Learned estimates of DFT results (not first-principles results)

With ML-r²SCAN+rVV10, we obtain for the SrPd₂(100) (Fd3̄m)/BaSnO₃(110) (Pm3̄m) interface (remark: this method failed a lab check) a separation work of 2.01 J/m^2.

Calculations on Si₂N₂O(010) (Cmc2₁) on KrF₂(112) (I4/mmm) with ML-r²SCAN+rVV10 with HSE06 band edges yield a ΔEv (Si₂N₂O relative to KrF₂) of 1.16 eV.